## La2ZnS4 [Pnma], (130) surface, from the bulk band edges
ML-r2SCAN+rVV10 results
E_vac − E_VBM: 5.9 eV

## (101) AgB₂GaSe₄ surface [I4̄2m], from the bulk band edges
ML-DFT-HSE06 results
E_vac − E_VBM: 5.4 eV

## (100) NiMgF₄ surface [I4₁md], from the bulk band edges
ML-r2SCAN+U results
E_vac − E_VBM: 8.9 eV

## (112) La₂LuO₄Cl surface [P4/mmm], from the bulk band edges
ML-DFT-r2SCAN results
E_vac − E_VBM: 5.2 eV

## (201) Ho₂PbTe₄ surface [Pnma], from the bulk band edges
ML-DFT-HSE06 results
remark: 4f levels left out
E_vac − E_VBM: 5.4 eV

## SrVO2(PO4) [P21/c], (001) surface, from the bulk band edges
ML-DFT-r2SCAN results
E_vac − E_VBM: 7.7 eV

## (0001) CaGeB₂O₆ surface [R3̄], from the bulk band edges
ML-DFT-r2SCAN results
E_vac − E_VBM: 4.9 eV

## (112̄3) RhBiSr₃O₆ surface [R3̄c], from the bulk band edges
ML-DFT-HSE06 results
E_vac − E_VBM: 4.3 eV